Estimates, from a fitted model

Update: Rb3Fe2Ge2Br11 ML-estimated elastic constant C33 is 30.4 GPa.